Sc₃Zn₃Ga (space group I4/mmm) / ML-r2SCAN / imaginary dielectric function ε_2 (interband only) at 0.75 eV 40.4